# Approximate values from a learned model (not calculations)

According to ML-r2SCAN meta-GGA, the (3 1 1) facet of Ti₈CN₇ in Fm3̄m has a tensile surface stress τ averaged over in-plane directions of 2.69 N/m.
According to ML-r2SCAN meta-GGA, Ni4AlTe4 in P-43m has an energy by which FM order is favored over the best competing order of 1 meV per magnetic atom.